Estimates, from a fitted model

For each compound: ML-estimated c-axis lattice constant [Å]; ML-estimated formation enthalpy [eV/atom]; ML-estimated Debye temperature [K]; ML-estimated melting point [K]
BaZrH3Pd (P63/mmc) = 7.57 -0.61 272 1192
Ag2NbF6 (P42/mnm) = 8.83 -2.39 170 719
Nb3Au4 (R-3) = 14.51 -0.16 264 1699
Li2GdTa2S7 (I4/mmm) = 17.68 -1.47 283 1408
Ba3F0.658Sc0.282O0.04Bi (P63/mmc) = 14.37 -1.46 154 1310
Br6NNi (R-3) = 17.43 -0.09 132 416
SrAlSnH (P3m1) = 4.800 -0.49 301 997
LaPS4 (I41/a) = 11.41 -1.34 269 1362